Neural-network predictions for real and hypothetical materials (not simulated directly).

ML-r2SCAN+rVV10 shifted to the HSE06 gap predicts that Sr$_2$SnS$_3$ (P-3m1, No. 164) has an ideal solar cell efficiency for a 0.5 μm thick absorber with direct absorption only of 9 %.

ML-r2SCAN+U shifted to the HSE06 gap predicts that CrNiTeWO$_8$ (Cmmm, No. 65) has an ideal solar cell efficiency for a 0.5 μm thick absorber with direct absorption only of 13 %.

ML-r2SCAN shifted to the HSE06 gap with spin–orbit coupling predicts that Ba4Br8N7O (C2/m) has an ideal solar cell efficiency for a 0.5 μm thick absorber with direct absorption only of 12 %.

ML-r2SCAN+rVV10 shifted to the HSE06 gap gives C$_{18}$H$_{16}$Cl$_2$ (P-1, No. 2) an ideal solar cell efficiency for a 0.5 μm thick absorber with direct absorption only of 0 %.

ML-r2SCAN shifted to the HSE06 gap gives Na7NbReBrO9 (I4/mmm) an ideal solar cell efficiency for a 0.5 μm thick absorber with direct absorption only of 0 %.

ML-r2SCAN+rVV10 shifted to the HSE06 gap predicts that TlAsH$_2$Cl$_8$ (R3m, No. 160) has an ideal solar cell efficiency for a 0.5 μm thick absorber with direct absorption only of 7 %.

ML-r2SCAN shifted to the HSE06 gap gives LiAl(AsO$_4$)F (C2/c, No. 15) an ideal solar cell efficiency for a 0.5 μm thick absorber with direct absorption only of 0 %.

ML-r2SCAN shifted to the HSE06 gap gives CsLiSeO$_4$ (P31c, No. 159) an ideal solar cell efficiency for a 0.5 μm thick absorber with direct absorption only of 0 %.

ML-r2SCAN+rVV10 shifted to the HSE06 gap gives FrAgMgTe$_2$ (Cm, No. 8) an ideal solar cell efficiency for a 0.5 μm thick absorber with direct absorption only of 14 %.

ML-r2SCAN+rVV10 shifted to the HSE06 gap gives K$_4$Ca$_3$Cl$_{10}$ (I4/mmm, No. 139) an ideal solar cell efficiency for a 0.5 μm thick absorber with direct absorption only of 0 %.

ML-r2SCAN shifted to the HSE06 gap predicts that C$_{18}$H$_{16}$ClN$_2$OP (P-1, No. 2) has an ideal solar cell efficiency for a 0.5 μm thick absorber with direct absorption only of 0 %.

ML-r2SCAN shifted to the HSE06 gap predicts that AcV2O6(IO3) (Pbcm) has an ideal solar cell efficiency for a 0.5 μm thick absorber with direct absorption only of 0 %.

ML-r2SCAN shifted to the HSE06 gap gives Nd$_3$TaO$_7$ (Cmcm, No. 63) an ideal solar cell efficiency for a 0.5 μm thick absorber with direct absorption only of 0 %.

ML-r2SCAN+rVV10 shifted to the HSE06 gap gives C18H10Br2O2S2 (P-1) an ideal solar cell efficiency for a 0.5 μm thick absorber with direct absorption only of 2 %.

ML-r2SCAN+rVV10 shifted to the HSE06 gap gives calcium bromide (CaBr$_2$) (Pnnm, No. 58) an ideal solar cell efficiency for a 0.5 μm thick absorber with direct absorption only of 0 %.

ML-r2SCAN+U shifted to the HSE06 gap predicts that MgCo$_3$CuAg$_3$Pd$_4$O$_{16}$ (R3, No. 146) has an ideal solar cell efficiency for a 0.5 μm thick absorber with direct absorption only of 24 %.

ML-r2SCAN shifted to the HSE06 gap gives Sr$_6$CaTeO$_{11}$ (P2$_1$/c, No. 14) an ideal solar cell efficiency for a 0.5 μm thick absorber with direct absorption only of 0 %.

ML-r2SCAN shifted to the HSE06 gap predicts that BaLaBS$_4$ (P2$_1$/m, No. 11) has an ideal solar cell efficiency for a 0.5 μm thick absorber with direct absorption only of 1 %.

ML-r2SCAN+rVV10 shifted to the HSE06 gap predicts that C12K14AgN7S3 (C2/c, no. 15) has an ideal solar cell efficiency for a 0.5 μm thick absorber with direct absorption only of 0 %.

ML-r2SCAN shifted to the HSE06 gap predicts that K$_3$C$_3$O$_7$F$_4$ (P-1, No. 2) has an ideal solar cell efficiency for a 0.5 μm thick absorber with direct absorption only of 2 %.

ML-r2SCAN+U shifted to the HSE06 gap gives Tl$_2$Co$_2$Nd$_{12}$O$_{21}$ (C2, No. 5) an ideal solar cell efficiency for a 0.5 μm thick absorber with direct absorption only of 6 %.

ML-r2SCAN shifted to the HSE06 gap predicts that TaNbIr$_2$Ge$_2$ (Pm, No. 6) has an ideal solar cell efficiency for a 0.5 μm thick absorber with direct absorption only of 12 %.

ML-r2SCAN shifted to the HSE06 gap predicts that Cs$_2$RbF$_3$ (Imma, No. 74) has an ideal solar cell efficiency for a 0.5 μm thick absorber with direct absorption only of 0 %.

ML-r2SCAN+rVV10 shifted to the HSE06 gap gives Si9H6O8Pb2 (P-1) an ideal solar cell efficiency for a 0.5 μm thick absorber with direct absorption only of 1 %.